Crystal & Symmetry & Case & Theory & Remark & Result \\
\hline
Cu$_3$F$_{14}$PdRa$_2$ & C2/c & - & ML-HSE & - & estimated band gap 3.37 eV \\
Pt$_2$RbTe$_3$ & R$\bar{3}$m & - & ML-r²SCAN & - & formation energy -0.67 eV per atom \\
Zn$_{0.4375}$Cd$_{0.125}$Mg$_{0.4375}$S$_{0.125}$Se$_{0.8125}$Te$_{0.0625}$/InAsP (62.5% P) heterostructure on InP(001) & - & - & ML-HSE06 + SOC & this method failed a lab check & electron barrier from the first layer into the second -0.59 eV \\
AlNb$_{12}$Sn$_3$ & Pmmm & - & ML-r²SCAN & - & formation energy -0.21 eV per atom \\
niobium indium carbide (Nb$_2$InC) & P6$_3$/mmc & (10$\bar{1}$0) face & ML-RPBE & - & adsorption energy of O by RPBE -1.28 eV \\
cubic HfO$_2$(111)/hexagonal WSe$_2$(0001) stack & - & - & ML-r2SCAN+rVV10 with HSE06 band edges & - & valence offset (film less substrate) -2.67 eV \\
Hf$_{0.68}$Si$_{0.24}$Nb$_{0.08}$O$_{0.9}$N$_{0.76}$ glass & - & - & ML-r2SCAN+rVV10 & a learned potential made the glass & density 8.08 g/cm³ \\
Co$_3$CrCu$_8$ & P3m1 & - & ML-r²SCAN & - & formation energy 0.12 eV per atom \\
Ge$_{0.56}$B$_{0.26}$Al$_{0.18}$O$_{1.08}$N$_{0.46}$ glass & - & - & ML-r2SCAN with HSE06's shift & a learned potential made the glass; this method failed a lab check & estimated Tauc gap 4.09 eV \\
Cs$_4$CuLi$_3$S$_2$Se$_2$ & P$\bar{4}$m2 & - & ML-B3LYP & - & electronic permittivity 4.02 \\
Ba2O(OH)2 & C2/m & - & ML-r²SCAN & - & shear modulus 18.6 GPa \\
SiO$_2$-La$_2$O$_3$-TiO$_2$ glass (21.2 mol% La$_2$O$_3$ and 10.9 mol% TiO$_2$, balance SiO$_2$) & - & - & ML-HSE & a learned potential made the glass & estimated gap with tail states 5.02 eV \\
S$_{66}$Ge$_{34}$ glass & - & - & an ML model of a learned potential & - & density 2.51 g/cm³ \\
Nb3Ni on amorphous Al2O3 & - & - & ML-r²SCAN & a learned potential made the glass & unrelaxed work of separation 2.57 J/m² \\
amorphous SiO$_2$–HfO$_2$ dielectric stack incorporating a layer of Dy–Gd–O with cation fractions of 50% Dy and 50% Gd & - & - & ML-r²SCAN & a learned potential made the glass; this method failed a lab check; the HfO2 is largely crystalline & threshold shift -0.416 V \\
film of cubic PbS(100) on cubic TmMg(110) & - & - & ML-r2SCAN+rVV10 & this method failed a lab check & work of separation 2.12 J/m² \\